Estimated by a model fitted to DFT

[ML-HSE06] c-boron nitride, Co interstitial adjacent to a Li-for-B substitution (remark: shallow levels aren't counted): (1+/0) defect level above the top of the valence band = 1.13 eV
[ML-predicted HSE06] polar orthorhombic hafnium dioxide (Pca21), vacancy-mediated Lu diffusion on the Hf sublattice, 5- charge state: migration barrier = 2.97 eV
[ML-estimated HSE06] aluminium arsenide, interstitial Ge (Ge_i) diffusion, 2+ charge state: migration barrier = 1.42 eV
[ML-estimated HSE06] gallium(III) nitride, Cu interstitial adjacent to a Be interstitial (remark: shallow levels aren't counted): (3+/1+) defect level above the top of the valence band = 1.9 eV